Estimated by a model fitted to DFT

| crystal | functional | remark | result |
|---|---|---|---|
| Pt(111) on W5Si3(101) (W5Si3 structure) | estimated r²SCAN+rVV10 | this method has passed no lab check, and failed one on pairs that react | reversible work per unit area to separate the interface into two free surfaces 4.77 J/m² |
| P63/m Ti3Se4(10-10) on Pm-3m ScF3(110) | estimated r²SCAN+rVV10 | this method failed a lab check: work of separation | work per unit area to separate the interface into two free surfaces 0.83 J/m² |
| film of tetragonal ThOTe(001) on cubic Co3O4(100) | estimated r²SCAN+rVV10 | - | work per unit area to separate the interface into two free surfaces 1.8 J/m² |
| Sr(111)/B2O3(01−11) (trigonal boria structure) interface | estimated r²SCAN+rVV10 | this method failed a lab check: a work of adhesion's change between two substrates | reversible work per unit area to separate the interface into two free surfaces 0.54 J/m² |
| film of cubic V3Si(111) on cubic BaSe(100) | estimated r²SCAN+rVV10 | this method failed a lab check: work of separation | work per unit area to separate the interface into two free surfaces 1.14 J/m² |
| Pm-3m Cu3Au(100) on Pcca BiGaO3(001) | estimated r²SCAN+rVV10 | this method failed a lab check: work of separation | work per unit area to separate the interface into two free surfaces 1.17 J/m² |
| film of face-centered cubic Al(110) on tetragonal TaO2(110) | estimated r²SCAN+rVV10 | - | work per unit area to separate the interface into two free surfaces 1.58 J/m² |
| film of monoclinic CoGe(100) on tetragonal Sr2TiO4(001) | estimated r²SCAN+rVV10 | this method failed a lab check: work of separation | work per unit area to separate the interface into two free surfaces 1.24 J/m² |
| P42/mnm MoO2(100) on Pmmn Cu3Al(100) | estimated r²SCAN+rVV10 | - | work per unit area to separate the interface into two free surfaces 1.4 J/m² |
| film of face-centered cubic Pt(111) on orthorhombic K2Se3(110) | estimated r²SCAN+rVV10 | this method failed a lab check: work of separation | work per unit area to separate the interface into two free surfaces 1.64 J/m² |
| film of tetragonal AgIn5Se8(001) on layered hexagonal MgMoN2(10-12) | estimated r²SCAN+rVV10 | - | work per unit area to separate the interface into two free surfaces 0.52 J/m² |
| film of B2 SmRh(111) on B32 LiGa(111) | estimated r²SCAN+rVV10 | - | work per unit area to separate the interface into two free surfaces 2.13 J/m² |
| P4/mmm TiAl(101) on P63/mmc Ti2AlC(0001) | estimated r²SCAN+rVV10 | - | work per unit area to separate the interface into two free surfaces 4.06 J/m² |
| film of fcc Cu(111) on hexagonal PbI2(0001) | estimated r²SCAN+rVV10 | this method failed a lab check: work of separation | work per unit area to separate the interface into two free surfaces 0.42 J/m² |
| film of face-centered cubic Al(111) on orthorhombic K2SO4(100) | estimated r²SCAN+rVV10 | this method failed a lab check: work of separation | work per unit area to separate the interface into two free surfaces 0.29 J/m² |
| film of orthorhombic ScGe(001) on tetragonal TiAl(001) | estimated r²SCAN+rVV10 | - | work per unit area to separate the interface into two free surfaces 3.33 J/m² |
| film of cubic HfC(100) on hexagonal HfB2(10-11) | estimated r²SCAN+rVV10 | - | work per unit area to separate the interface into two free surfaces 2.77 J/m² |
| Pmmn CuTe(001) on Pm-3m MgAu(100) | estimated r²SCAN+rVV10 | - | work per unit area to separate the interface into two free surfaces 1.21 J/m² |
| film of rock-salt NbN(100) on orthorhombic BaZnF4(010) | estimated r²SCAN+rVV10 | this method failed a lab check: work of separation | work per unit area to separate the interface into two free surfaces 0.67 J/m² |
| I4/mcm CoSn2(100) on Cmc21 Si2N2O(110) | estimated r²SCAN+rVV10 | this method failed a lab check: work of separation | work per unit area to separate the interface into two free surfaces 1.19 J/m² |
| film of hexagonal PtSn(10-10) on rhombohedral Ni3C(10-14) | estimated r²SCAN+rVV10 | - | work per unit area to separate the interface into two free surfaces 3.09 J/m² |
| F-43m ZnTe(100) on P4/nmm BaHCl(001) | estimated r²SCAN+rVV10 | - | work per unit area to separate the interface into two free surfaces 0.45 J/m² |
| R-3 Ba2BiSbO6(11-20) on Fdd2 Sr3P4(100) | estimated r²SCAN+rVV10 | - | work per unit area to separate the interface into two free surfaces 1.15 J/m² |
| film of hexagonal V2AlC(0001) on cubic YPt3(100) | estimated r²SCAN+rVV10 | - | work per unit area to separate the interface into two free surfaces 5.45 J/m² |